Neural-network predictions for materials that may not exist (not first-principles results)

At the ML-r2SCAN+rVV10 and r2SCAN level, Ag2GaInSe4 in I-4 shows a size of hydrostatic d of 0.00 pC/N.